Estimated by a model fitted to DFT

At the ML-predicted HSE06 level, the N interstitial next to one Cl atom in place of a host O atom in wurtzite ZnO (remark: shallow levels aren't counted) shows a CBM-referenced depth of ε(+1/0) of 1.64 eV.
According to ML-predicted HSE06, a complex of As in place of one N atom and an extra, interstitial C atom in wurtzite AlN (P63mc) (remark: shallow levels aren't counted) has a position of the +1/0 level above the VBM of 2.56 eV.
At the estimated HSE06 level, Fe on Ga's site next to Mn on Ga's site in wurtzite GaN (P63mc) (remark: shallow levels aren't counted) shows a +2/+1 level, VBM-referenced of 0.22 eV.
At the ML-estimated HSE06 level, the C_Ga-Fe_i pair in zinc-blende GaAs (remark: shallow levels aren't counted) shows a ε(0/-1) referenced to the valence band edge of 1.15 eV.